## film of Al(111) on NaInS<sub>2</sub>(10-14)
ML-r2SCAN+rVV10 with HSE06 band edges results
remark: this method failed a lab check
φ<sub>Bn</sub>: 0.38 eV

## In<sub>8</sub>Ga<sub>9</sub>NiBi<sub>2</sub>Sb<sub>2</sub> (P2<sub>1</sub>2<sub>1</sub>2<sub>1</sub>, #19), Ni/Sb site exchange, charge: 0
ML-DFT (r2SCAN) results
E<sub>f</sub> (close antisite pair): 1.70 eV

## Re (P6<sub>3</sub>/mmc, #194), isolated Ga solute atom
ML-DFT (r2SCAN) results
solution energy relative to the elemental solute: 0.36 eV

## Ga2S3 (Cmc21)
ML-DFT (r2SCAN) results
predicted E<sub>gap</sub>: 2.48 eV

## Lu<sub>4</sub>Sc<sub>3</sub>Au<sub>2</sub>N<sub>9</sub> (P-1, #2), interstitial nitrogen diffusion, path: the easiest
ML-r2SCAN on a learned potential's paths results
migration energy barrier: 1.36 eV

## ordered Mg<sub>0.5</sub>Zn<sub>0.5</sub>Se (Pmn2<sub>1</sub>, #31)
ML-DFT (r2SCAN) results
static dielectric constant κ: 8.0

## Ba<sub>8</sub>Al<sub>10</sub>Cu<sub>2</sub>Pt<sub>7</sub> (R-3m, #166)
ML-r2SCAN+rVV10 results
heat of formation: -0.75 eV atom⁻¹

## (2 1 0)-oriented SrLaInTe<sub>4</sub> surface (Pca2<sub>1</sub>, #29)
ML-DFT (r2SCAN) results
valence band maximum below the vacuum level: 5.21 eV

## TiNi<sub>2</sub>Ga/Ga<sub>2</sub>AsP(001)
ML-DFT (r2SCAN) results
interface energy per unit area: 0.75 J/m^2

## stack with Mo oxide between amorphous SiO<sub>2</sub> and amorphous HfO<sub>2</sub> at a coverage of 10.9×10¹⁴ cations/cm²
ML-DFT (r2SCAN) results
remark: a learned potential made the glass; this method failed a lab check; the HfO2 is largely crystalline
V<sub>th</sub> shift: -0.245 V

## (1 0 0)-oriented Bi<sub>14</sub>W<sub>5</sub>O<sub>36</sub> surface (C2, #5)
ML-RPBE results
hydrogen adsorption energy calculated with the RPBE functional: -0.26 eV

## Ti<sub>2</sub>MnSb<sub>2</sub>W<sub>3</sub>O<sub>16</sub> (R3m, #160)
ML-r2SCAN+U results
B<sub>0</sub>: 102 GPa

## (0 1 0)-oriented K<sub>2</sub>MnGeO<sub>4</sub> surface (Pc, #7), from the bulk band edges
ML-r2SCAN+U results
valence band maximum below the vacuum level: 4.00 eV

## (Ta,La)O<sub>x</sub>-inserted amorphous SiO<sub>2</sub>/HfO<sub>2</sub> (inserted cations: 75% Ta, 25% La)
ML-DFT (r2SCAN) results
remark: a learned potential made the glass; this method failed a lab check; the HfO2 is largely crystalline
V<sub>th</sub> shift: -0.264 V

## Y<sub>2</sub>NiAl<sub>3</sub> (P6<sub>3</sub>/mmc, #194)
ML-DFT (r2SCAN) results
Drude plasma energy ħΩ_p: 3.24 eV

## Zr<sub>5</sub>Nb<sub>4</sub>C<sub>5</sub>N<sub>4</sub> (I4/mmm, #139)
ML-DFT (r2SCAN) results
predicted E<sub>gap</sub>: 0.00 eV

## PbHf<sub>0.5</sub>Ti<sub>0.5</sub>O<sub>3</sub>/CaSnO<sub>3</sub> heterojunction on BaSn<sub>0.5</sub>Ge<sub>0.5</sub>O<sub>3</sub>(001)
an ML model of a dielectric-dependent hybrid + spin-orbit coupling results
remark: this method failed a lab check
valence band offset E<sub>v</sub>(PbHf<sub>0.5</sub>Ti<sub>0.5</sub>O<sub>3</sub>) − E<sub>v</sub>(CaSnO<sub>3</sub>): 1.65 eV

## InRu on amorphous HfSiO4
ML-DFT (r2SCAN) results
remark: a learned potential made the glass; this method failed a lab check
effective work function of the metal on the dielectric: 4.18 eV

## (2 1 2)-oriented WMn<sub>2</sub>Ni<sub>9</sub> surface (P4/mmm, #123)
ML-DFT (r2SCAN) results
O adsorption energy (r2SCAN): -1.12 eV

## monolayer HfS2 on Au(100)
ML-r2SCAN+rVV10 with HSE06 band edges results
remark: this method failed a lab check
φ<sub>Bn</sub>: 0.33 eV

## P63mc CdBr2(0001) on Fm-3m BaF2(111)
ML-r2SCAN+rVV10 results
remark: this method failed a lab check
work per unit area to separate the interface into two free surfaces: 0.21 J/m^2

## amorphous Sb42Hf20Te19Se19
ML-r2SCAN with HSE06's shift results
remark: a learned potential made the glass; this method failed a lab check
predicted E<sub>Tauc</sub>: 0.93 eV

## bcc Ca, isolated Au solute atom
ML-DFT (r2SCAN) results
solution energy relative to the elemental solute: -0.92 eV

## (1 1 4)-oriented Sr<sub>4</sub>Cd<sub>3</sub>Sb surface (I4/mmm, #139)
ML-DFT (r2SCAN) results
specific surface energy: 0.55 J/m^2